Machine-learning estimates, not calculations

HfO2 [Pca21], Lu_Hf-Cu_i pair by ML-estimated HSE06 => binding energy of the neutral pair 4.91 eV
θ-Al2O3 [C2/m], single H interstitial adjacent to a single N interstitial by surrogate HSE06 (remark: shallow levels aren't counted) => +2/0 thermodynamic level (from VBM) 1.58 eV